C2/m BiSe2(10-1) on F-43m GaN(100) / ML-r²SCAN+rVV10 with HSE06 band edges / valence offset (film less substrate): 1.72 eV
Ge$_2$As$_2$Te$_5$(0001) (P-3m1) with a Sr$_2$NBr(10-14) (R-3m) overlayer / ML-r²SCAN+rVV10 with HSE06 band edges / valence offset (film less substrate): -0.23 eV
Si(110) (Fd-3m) with a CdGeAs$_2$(101) (I-42d) overlayer / ML-r²SCAN+rVV10 with HSE06 band edges / valence offset (film less substrate): 0.25 eV
Lu$_2$O$_3$(110) (Ia-3) with a Li$_2$O(111) (Fm-3m) overlayer / ML-r²SCAN+rVV10 with HSE06 band edges / valence offset (film less substrate): 0.15 eV